# Neural-network predictions for possibly hypothetical materials

When tetragonal BaSrCu2O2F2 [#99] is calculated with ML-DFT (r2SCAN), the max. coupling kt² is 0.64 %.

When a-Hf11Ge33S56 (at.%) is calculated with ML-r2SCAN+rVV10 (remark: a learned potential made the glass), the average atomic coordination is 3.2.

We ran ML-r2SCAN with spin–orbit coupling on tetragonal La2Sn2O5S2 [#139] and found that its spin splitting ΔE_VB is 0.00 meV.

When La3Pd4In2 [C2/m] is calculated with ML-DFT (r2SCAN), the elastic stiffness constant C13 is 58 GPa.